Neural-network predictions for materials that may not exist (not simulated directly).

Q: What does ML-hybrid DFT (HSE06) give for SUO$_{4}$ in I4$_{1}$md?
A: The magnetization M is 0.26 μB/atom.

Task: estimate the ML-hybrid DFT (HSE06) result for Ag5Cd2In5(SO4)12 in P2.
Answer: magnetization M 0.00 μB/atom

Task: estimate the ML-r2SCAN+rVV10 result for Ba$_{5}$Sn$_{5}$As$_{11}$Se$_{2}$ in Fddd.
Answer: magnetization M 0.00 μB/atom

Task: estimate the ML-DFT (r2SCAN) result for ZnGaNi in C2/m.
Answer: magnetization M 0.00 μB/atom